README: all listed values are machine-learned estimates of what the stated method would give and should not be cited as calculations or measurements. Some random noise has been added.

Modelling an interstitial Co atom in the interfacial region of Ti2Cu3/Si(110) (remark: an idealized interface) with surrogate r2SCAN, one finds that the segregation energy is -2.28 eV.
The predicted dopant segregation energy for O at an interstitial site located at the SiGe(001)/C49-TiSi2 (C49) boundary (remark: an idealized interface), using surrogate r2SCAN, is -1.00 eV.
Entry for a vacant site bordered by two Te in substitutional positions in Ge (Fd-3m) with interstitial H attached (remark: all defects neutral): surrogate HSE06 binding energy of the added interstitial = 1.89 eV.
Surrogate r2SCAN interfacial segregation energy for an interstitial Mn atom at the buried interface of ZrOs-covered Si(001) (remark: an idealized interface): about -1.7 eV.
In this work, the interfacial work of separation for the Au(001)/rutile-type IrO2(101) stack with F at 11.2 atoms per nm² between the layers (remark: not checked against measurements) at the surrogate r2SCAN level is 1.6 J/m².
The surrogate r2SCAN data give the interfacial work of separation (both surfaces relaxed, impurity retained by the one that binds it more strongly) for the interface between W(110) and tungsten carbide-type TaN(10-10) containing 9.5 O atoms per square nanometre (remark: not checked against measurements) as 0.10 J/m².
